# Output of a DFT surrogate for known or invented materials (not simulated directly)

formula	symmetry	functional	E_coh [eV per atom]
Ba2PtGeZr	C2/m	ML-r2SCAN	4.63
ZnSnBi₂	No. 225	ML-r2SCAN+rVV10	2.36
SrMgIrZn₂	No. 123	ML-r2SCAN	3.09
TlInGeF₆	No. 2	ML-r2SCAN	3.88